Estimates for ideal, clean interfaces

When Pm-3m BaMoO3(100) on Pm-3m NiAl(110) is calculated with surrogate r2SCAN+rVV10, the work of separation is 1.97 J/m².
When a Zr(0001)/RuO2(110) stack is calculated with surrogate r2SCAN+rVV10 (remark: this method has passed no lab check, and failed one on pairs that react), the work of separation is 6.33 J/m².
We ran surrogate r2SCAN+rVV10 on a TbAs(100)/Pd(111) junction and found that its work of separation is 2.77 J/m².
We ran surrogate r2SCAN+rVV10 on a Ti(0001)/MgTiO3(0001) stack (remark: this method failed a lab check: a work of adhesion's change between two substrates) and found that its work of separation is 2.53 J/m².
When Pmmn Cu3Al(021) on Pmmn Cu3Ge(001) is calculated with surrogate r2SCAN+rVV10, the work of separation is 3.11 J/m².
When AgMg(110) on Ru-ended RuSi(111) (caesium chloride structure) is calculated with surrogate r2SCAN+rVV10 (remark: this method has passed no lab check, and failed one on pairs that react), the work of separation is 2.66 J/m².
When a NbP(001)/YCo5(0001) junction is calculated with surrogate r2SCAN+rVV10, the work of separation is 4.19 J/m².
When a Ce(111)/ZrC(110) stack is calculated with surrogate r2SCAN+rVV10 (remark: this method has passed no lab check, and failed one on pairs that react), the work of separation is 3.72 J/m².
We ran surrogate r2SCAN+rVV10 on F-43m HfPdSn(100) on F-43m DyNiSb(100) and found that its work of separation is 3.13 J/m².
We ran surrogate r2SCAN+rVV10 on a Rh(111)/PdSi(101) junction and found that its work of separation is 3.83 J/m².
When Im-3m V(100) on Ibam SiSe2(010) is calculated with surrogate r2SCAN+rVV10 (remark: this method failed a lab check: work of separation), the work of separation is 2.71 J/m².
We ran surrogate r2SCAN+rVV10 on a ZrSi2(001)/BaO2(001) junction (remark: this method failed a lab check: work of separation) and found that its work of separation is 1.37 J/m².